Approximate values from a learned model for possibly hypothetical materials (not first-principles results):

PH4Cd2F5 [Pmmn] by ML-DFT-HSE06 → estimated band gap 5.08 eV
CsBaNbSe4 [C2] by ML-DFT-HSE06 → estimated band gap 2.42 eV
C16H13ClO3 [Fdd2] by ML-GW (G₀W₀@r2SCAN) → estimated band gap 5.10 eV
In2CaBr6 [C2/m] by ML-DFT-HSE06 → estimated band gap 3.09 eV
Cs2MnBi6Te4S8 [C2/m] by ML-DFT-HSE06 → estimated band gap 0.50 eV
MgNiH2Cl2O2 [P-1] by ML-DFT-HSE06 → estimated band gap 4.82 eV
Y2CuPdO6 [P2_1/c] by ML-DFT-HSE06 → estimated band gap 2.30 eV
Zr4RhN2 [I4/mmm] by ML-DFT-HSE06 → estimated band gap 0.00 eV
TlCl2 [I4/mmm] by ML-DFT-HSE06 → estimated band gap 2.79 eV
Y3Zn3In3B4Pt4 [Immm] by ML-DFT-HSE06 → estimated band gap 0.00 eV
BeSnAsN [Cc] by ML-evGW0 → estimated band gap 1.61 eV
RbAuS [P63/mmc] by ML-DFT-HSE06 → estimated band gap 0.72 eV
Mg7Hg8SnO16 [R-3m] by ML-DD-r2SCANH with spin-orbit coupling → estimated band gap 2.12 eV
Hg2AlTaO6 [P21/c] by ML-DFT-HSE06 → estimated band gap 2.71 eV
Lu11Cu6WO28 [I4_1/a] by ML-DFT-HSE06 → estimated band gap 1.31 eV
LiZn(MnO3)(OH) [Pmn2_1] by ML-DFT-HSE06 → estimated band gap 3.01 eV